Machine-learning estimates, not calculations

| crystal | theory | remark | result |
|---|---|---|---|
| P6_3mc MoN (10-10)/Pnma PbBi2S4 (001) | surrogate r2SCAN+rVV10 | this method failed a lab check: work of separation | interface separation energy 1.5 J/m^2 |
| Fm-3m Au (100)/F-43m LuNiSb (100) | surrogate r2SCAN+rVV10 | this method failed a lab check: work of separation | interface separation energy 2.38 J/m^2 |
| Fm-3m Rh (110)/P6_3/mmc WS2 (0001) | surrogate r2SCAN+rVV10 | this method failed a lab check: work of separation | interface separation energy 1.67 J/m^2 |
| Fd-3m MgCu2(110) on R-3c AlF3(01-12) | surrogate r2SCAN+rVV10 | this method failed a lab check: work of separation | interface separation energy 0.61 J/m^2 |
| P6_3/mmc Zr (0001)/Fm-3m Ca (110) | surrogate r2SCAN+rVV10 | - | interface separation energy 1.7 J/m^2 |
| Pmn2_1 Cu3AsS4 (110)/Pmn2_1 Cu3PSe4 (110) | surrogate r2SCAN+rVV10 | - | interface separation energy 0.63 J/m^2 |
| Ag (001)/OsB2 (110) stack | surrogate r2SCAN+rVV10 | this method has passed no lab check, and failed one on pairs that react | work of interfacial separation per unit area 2.46 J/m^2 |
| I4/mcm Mo5Ge3(101) on P63/mmc V2AlC(0001) | surrogate r2SCAN+rVV10 | - | interface separation energy 5.03 J/m^2 |
| P-6m2 TaN (10-11)/P6_3mc ZnS (10-10) | surrogate r2SCAN+rVV10 | this method failed a lab check: work of separation | interface separation energy 1.87 J/m^2 |
| Pm-3m ScPt3 (100)/P6_422 TaSi2 (0001) | surrogate r2SCAN+rVV10 | - | interface separation energy 4.67 J/m^2 |
| P-6m2 ZrTe (10-10)/Pnma YScO3 (001) | surrogate r2SCAN+rVV10 | this method failed a lab check: work of separation | interface separation energy 0.51 J/m^2 |
| Fm-3m NaBr (100)/Fd-3m Ge (111) | surrogate r2SCAN+rVV10 | - | interface separation energy 0.34 J/m^2 |
| R-3m Sb(0001) on Im-3m Ir3Ge7(110) | surrogate r2SCAN+rVV10 | - | interface separation energy 1.13 J/m^2 |
| Pb (001)/Al-terminated AlB2 (0001) stack | surrogate r2SCAN+rVV10 | this method has passed no lab check, and failed one on pairs that react | work of interfacial separation per unit area 1.02 J/m^2 |
| Pm-3m TiRe (111)/Pm-3m Ni3Ge (111) | surrogate r2SCAN+rVV10 | - | interface separation energy 4.22 J/m^2 |
| P6_3/mmc Ti2GaC (0001)/Fm-3m Cu (100) | surrogate r2SCAN+rVV10 | - | interface separation energy 4.4 J/m^2 |
| I4/m Ti4O5(101) on R-3m Bi(0001) | surrogate r2SCAN+rVV10 | - | interface separation energy 1.68 J/m^2 |
| Pm-3m CoAl(110) on I-42d CuInS2(110) | surrogate r2SCAN+rVV10 | this method failed a lab check: work of separation | interface separation energy 1.68 J/m^2 |
| Fm-3m NiO (100)/Fm-3m BaSe (100) | surrogate r2SCAN+rVV10 | - | interface separation energy 0.63 J/m^2 |
| P6_3/mmc Hf (10-10)/Cmcm TiSi2 (021) | surrogate r2SCAN+rVV10 | - | interface separation energy 3.81 J/m^2 |
| Pm-3m Ni3Si (100)/P4/mmm K2PdCl4 (001) | surrogate r2SCAN+rVV10 | this method failed a lab check: work of separation | interface separation energy 0.3 J/m^2 |
| P6/mmm TiB2(10-12) on Pm-3n V3Sb(100) | surrogate r2SCAN+rVV10 | - | interface separation energy 4.21 J/m^2 |
| P6/mmm ZrB2(0001) on I-42d CuInS2(101) | surrogate r2SCAN+rVV10 | this method failed a lab check: work of separation | interface separation energy 3.33 J/m^2 |
| I4/m Zr5Te4 (100)/Fd-3m NdMg2 (110) | surrogate r2SCAN+rVV10 | - | interface separation energy 1.2 J/m^2 |